Machine-learning estimates, not calculations

zinc-blende boron nitride, Si–Re defect pair (Si$_{\mathrm{B}}$–Re$_{\mathrm{B}}$) by ML-estimated DFT-HSE06 => pairing energy (Re$_{\mathrm{B}}^{••}$ + Si$_{\mathrm{B}}^{•}$ ⇌ (Re$_{\mathrm{B}}$-Si$_{\mathrm{B}}$)$^{•••}$, > 0 is attractive) -1.47 eV
hexagonal lanthanum sesquioxide, Y–Ti defect pair (Y$_{\mathrm{La}}$–Ti$_{\mathrm{La}}$) by estimated DFT-HSE06 => pairing energy (Ti$_{\mathrm{La}}^{×}$ + Y$_{\mathrm{La}}^{×}$ ⇌ (Ti$_{\mathrm{La}}$-Y$_{\mathrm{La}}$)$^{×}$, > 0 is attractive) 0.1 eV
wurtzite zinc monoxide, Ni–Cu defect pair (Ni$_{\mathrm{i}}$–Cu$_{\mathrm{Zn}}$) by estimated DFT-HSE06 => pairing energy (E$_{F}$ at midgap, > 0 is attractive) 0.52 eV
monoclinic ZrO2 in P21/c, Nb on Zr's site next to Zn on Zr's site by surrogate DFT-HSE06 => pairing energy (neutral defects, > 0 is attractive) 3.05 eV
MgO in Fm-3m, B on Mg's site next to Ge on Mg's site by surrogate DFT-HSE06 => pairing energy (neutral defects, > 0 is attractive) 1.77 eV
wurtzite beryllium monoxide, Ge–Cl defect pair (Ge$_{\mathrm{Be}}$–Cl$_{\mathrm{O}}$) by estimated DFT-HSE06 => pairing energy (neutral defects, > 0 is attractive) 2.18 eV
romarchite (tin(II) oxide), C–Ga defect pair (C$_{\mathrm{i}}$–Ga$_{\mathrm{Sn}}$) by surrogate DFT-HSE06 => pairing energy (Ga$_{\mathrm{Sn}}$′ + C$_{\mathrm{i}}^{••}$ ⇌ (Ga$_{\mathrm{Sn}}$-C$_{\mathrm{i}}$)$^{•}$, > 0 is attractive) 1.22 eV
w-aluminium nitride, vanadium in an interstitial position complexed with a W dopant on an Al site by estimated DFT-HSE06 => pairing energy (neutral defects, > 0 is attractive) 1.85 eV
low quartz (silicon(IV) oxide), Li–Y defect pair (Li$_{\mathrm{i}}$–Y$_{\mathrm{Si}}$) by ML-predicted DFT-HSE06 => pairing energy (Y$_{\mathrm{Si}}$′ + Li$_{\mathrm{i}}^{•}$ ⇌ (Y$_{\mathrm{Si}}$-Li$_{\mathrm{i}}$)$^{×}$, > 0 is attractive) 1.51 eV
cubic gallium monoarsenide, Si–Sc defect pair (Si$_{\mathrm{As}}$–Sc$_{\mathrm{Ga}}$) by surrogate DFT-HSE06 => pairing energy (Sc$_{\mathrm{Ga}}^{×}$ + Si$_{\mathrm{As}}$′ + h⁺ ⇌ (Sc$_{\mathrm{Ga}}$-Si$_{\mathrm{As}}$)$^{×}$, > 0 is attractive) 0.04 eV
rhombohedral LaAlO3 in R-3c, Fe on Al's site next to interstitial vanadium (V, which isn't a vacancy) by ML-DFT-HSE06 => pairing energy (neutral defects, > 0 is attractive) 1.75 eV
alpha-aluminum(III) oxide, Li–Hf defect pair (Li$_{\mathrm{i}}$–Hf$_{\mathrm{Al}}$) by surrogate DFT-HSE06 => pairing energy (E$_{F}$ at midgap, > 0 is attractive) -0.34 eV
α-quartz GeO2 in P3121, Ag on Ge's site next to Mg on Ge's site by surrogate DFT-HSE06 => pairing energy (Fermi level at the host's own trapped hole's level, > 0 is attractive) 0.92 eV
molybdenite (moly disulfide) in No. 194, Ti–In defect pair (Ti$_{\mathrm{Mo}}$–In$_{\mathrm{Mo}}$) by ML-estimated DFT-HSE06 => pairing energy (In$_{\mathrm{Mo}}$′′ + Ti$_{\mathrm{Mo}}$′ ⇌ (In$_{\mathrm{Mo}}$-Ti$_{\mathrm{Mo}}$)′′′, > 0 is attractive) -0.6 eV
diamond cubic elemental silicon in No. 227, Cr–Pd defect pair (Cr$_{\mathrm{i}}$–Pd$_{\mathrm{Si}}$) by ML-predicted DFT-HSE06 => pairing energy (neutral defects, > 0 is attractive) 1.64 eV
monoclinic gallium sesquioxide, F–Cd defect pair (F$_{\mathrm{i}}$–Cd$_{\mathrm{Ga}}$) by ML-predicted DFT-HSE06 => pairing energy (Cd$_{\mathrm{Ga}}^{×}$ + F$_{\mathrm{i}}^{×}$ ⇌ (Cd$_{\mathrm{Ga}}$-F$_{\mathrm{i}}$)$^{×}$, > 0 is attractive) 0.67 eV
4H-carborundum, H–Ge defect pair (H$_{\mathrm{i}}$–Ge$_{\mathrm{Si}}$) by ML-predicted DFT-HSE06 => pairing energy (E$_{F}$ at the VBM, > 0 is attractive) 0.14 eV
cubic boron monoarsenide, Li–Hf defect pair (Li$_{\mathrm{i}}$–Hf$_{\mathrm{B}}$) by surrogate DFT-HSE06 => pairing energy (E$_{F}$ at the VBM, > 0 is attractive) -0.13 eV
zircon-type hafnium(IV) silicate, vacancy–Ge defect pair (V$_{\mathrm{O}}$–Ge$_{\mathrm{Hf}}$) by estimated DFT-HSE06 => pairing energy (E$_{F}$ at the VBM, > 0 is attractive) 0.54 eV
β-Si3N4 in P63/m, Te on N's site next to Zn on Si's site by ML-DFT-HSE06 => pairing energy (Te$_{\mathrm{N}}^{•}$ + Zn$_{\mathrm{Si}}^{×}$ ⇌ (Te$_{\mathrm{N}}$-Zn$_{\mathrm{Si}}$)$^{•}$, > 0 is attractive) 2.96 eV
indium gallium zinc oxide (InGaZnO$_{4}$) in No. 10, P–Fe defect pair (P$_{\mathrm{Zn}}$–Fe$_{\mathrm{Zn}}$), an ordered alloy by ML-estimated DFT-HSE06 => pairing energy (Fe$_{\mathrm{Zn}}^{•}$ + P$_{\mathrm{Zn}}^{•••}$ ⇌ (Fe$_{\mathrm{Zn}}$-P$_{\mathrm{Zn}}$)$^{••••}$, > 0 is attractive) -0.83 eV
o-hafnium(IV) oxide in No. 29, Zr–Na defect pair (Zr$_{\mathrm{Hf}}$–Na$_{\mathrm{Hf}}$) by ML-estimated DFT-HSE06 => pairing energy (E$_{F}$ at midgap, > 0 is attractive) 0.07 eV
cubic Sc2O3 in Ia-3, Mn on Sc's site next to a vacancy of O by ML-estimated DFT-HSE06 => pairing energy (Mn$_{\mathrm{Sc}}^{×}$ + V$_{\mathrm{O}}^{••}$ ⇌ (Mn$_{\mathrm{Sc}}$-V$_{\mathrm{O}}$)$^{••}$, > 0 is attractive) 0.51 eV
Si2N2O in Cmc21, interstitial C next to interstitial Cu by ML-DFT-HSE06 => pairing energy (C$_{\mathrm{i}}^{×}$ + Cu$_{\mathrm{i}}^{•}$ ⇌ (C$_{\mathrm{i}}$-Cu$_{\mathrm{i}}$)$^{•}$, > 0 is attractive) 0.88 eV